Machine-learning estimates, not calculations

formula  functional  remark  work of separation [J/m²]
P21/c GeS2(001) on R-3m NaScO2(10-14)  ML-r²SCAN+rVV10  -  0.36
MgAg(100) (Pm-3m)/LaRh(010) (Cmcm) junction  ML-r²SCAN+rVV10  -  1.61
I4/mcm Cr5B3(101) on P63/mmc NiAs(10-11)  ML-r²SCAN+rVV10  -  3.8
molybdenum trioxide (100) (Pnma)/RbSmO2(10-14) (R-3m) junction  ML-r²SCAN+rVV10  -  1.14
LaRu2(111) (Fd-3m)/IrGe4(0001) (P3121) junction  ML-r²SCAN+rVV10  -  3.12
tantalum ditelluride (20-1) (C2/m)/platinum ditelluride (0001) (P-3m1) junction  ML-r²SCAN+rVV10  -  0.35
Pd5B2(100) (C2/c)/Pd3Sn(111) (Pm-3m) junction  ML-r²SCAN+rVV10  -  2.87
Cmc21 BaZnF4(010) on Cmcm TlI(010)  ML-r²SCAN+rVV10  -  0.28
nickel(100) (Fm-3m)/PtTe(0001) (R-3m) junction  ML-r²SCAN+rVV10  -  2.23
Hf3Si2(100) (P4/mbm)/hafnium nitride (100) (Fm-3m) junction  ML-r²SCAN+rVV10  -  2.79
Pnma CaSnO3(010) on P-3m1 CaZn2As2(10-11)  ML-r²SCAN+rVV10  -  1.38
trinickel diselenide (01-12) (R32)/V8N(110) (P42/mnm) junction  ML-r²SCAN+rVV10  -  4.05
magnesium(0001) (P63/mmc)/lithium peroxide (0001) (P63/mmc) junction  ML-r²SCAN+rVV10  this method failed a lab check: work of separation  9.61
Ni2In3(10-10) (P-3m1)/zirconium dihydride (101) (I4/mmm) junction  ML-r²SCAN+rVV10  -  2.02
Hf(0001) on WC-ended W2C(110) (ζ-Fe2N structure)  ML-r²SCAN+rVV10  this method has passed no lab check, and failed one on pairs that react  5.26
R-3m Y2C(0001) on C2/m CoGe(001)  ML-r²SCAN+rVV10  -  3.07
scandium trialuminide (110) (Pm-3m)/RbHgF3(110) (Pm-3m) junction  ML-r²SCAN+rVV10  this method failed a lab check: work of separation  2.83
Ni3Ge(110) (Pm-3m)/cesium sulfide (100) (Pnma) junction  ML-r²SCAN+rVV10  this method failed a lab check: work of separation  0.58
MgCu2(111) (Fd-3m)/titanium disilicide (010) (Fddd) junction  ML-r²SCAN+rVV10  -  3.31
B13C2(0001) (R-3m)/TlAgTe(101) (Pnma) junction  ML-r²SCAN+rVV10  this method failed a lab check: work of separation  1.32
La2TiO5(001) (Pnma)/zinc sulfide (100) (F-43m) junction  ML-r²SCAN+rVV10  -  1.3
chromium(110) on Y-ended yttrium diboride (0001)  ML-r²SCAN+rVV10  this method has passed no lab check, and failed one on pairs that react  3.05
I41/amd YSi2(001) on P63/mmc Zr(10-11)  ML-r²SCAN+rVV10  -  3.65
carbon(100) (Fd-3m)/calcium zirconate (010) (Pnma) junction  ML-r²SCAN+rVV10  -  3